ML-r2SCAN+rVV10 with HSE06 band edges gives CoAl (110)/SrF₂ (110) an n-type SBH of 3.42 eV.